Estimates for ideal, clean interfaces

NaCl-type ThGe (100)/tetragonal Ba2Nb5O9 (001) by ML-estimated r²SCAN+rVV10 -> work per unit area to separate the interface into two free surfaces 2.02 J/m²
tetragonal TaAs (101)/hexagonal AlN (0001)A by ML-estimated r²SCAN+rVV10 (remark: this method failed a lab check: work of separation) -> work per unit area to separate the interface into two free surfaces 2.59 J/m²
cubic LaCd (110)/hexagonal LiO (11-20) by ML-estimated r²SCAN+rVV10 (remark: this method failed a lab check: work of separation) -> work per unit area to separate the interface into two free surfaces 5.28 J/m²
hexagonal MoS2 (0001)/orthorhombic CaZrO3 (100) by ML-estimated r²SCAN+rVV10 -> work per unit area to separate the interface into two free surfaces 0.45 J/m²
orthorhombic ZrGe2 (010)/orthorhombic YAlO3 (100) by ML-estimated r²SCAN+rVV10 (remark: this method failed a lab check: work of separation) -> work per unit area to separate the interface into two free surfaces 1.52 J/m²
fcc Al (100)/orthorhombic Ag2BaSnS4 (100) by ML-estimated r²SCAN+rVV10 (remark: this method failed a lab check: work of separation) -> work per unit area to separate the interface into two free surfaces 0.91 J/m²
orthorhombic Ti9Se2 (010)/orthorhombic BeSiN2 (010) by ML-estimated r²SCAN+rVV10 (remark: this method failed a lab check: work of separation) -> work per unit area to separate the interface into two free surfaces 2.43 J/m²
hexagonal CuS (0001)/rhombohedral RbSmSe2 (0001) by ML-estimated r²SCAN+rVV10 (remark: this method failed a lab check: work of separation) -> work per unit area to separate the interface into two free surfaces 0.42 J/m²
P4/mmm TiAlN2(110) [rock salt (100)] on Fm-3m MgS(100) by ML-estimated r²SCAN+rVV10 (remark: this method failed a lab check: work of separation) -> work per unit area to separate the interface into two free surfaces 0.64 J/m²
R-3m B(10-11) on P63mc BeO(11-20) by ML-estimated r²SCAN+rVV10 -> work per unit area to separate the interface into two free surfaces 1.31 J/m²
Sr (111)/Ru-ended RuSi (111) by ML-estimated r²SCAN+rVV10 (remark: this method has passed no lab check, and failed one on pairs that react) -> reversible work per unit area to separate the interface into two free surfaces 2.51 J/m²
Pt(001) on CaWO4(112) (scheelite structure) by ML-estimated r²SCAN+rVV10 (remark: this method failed a lab check: a work of adhesion's change between two substrates) -> reversible work per unit area to separate the interface into two free surfaces 0.82 J/m²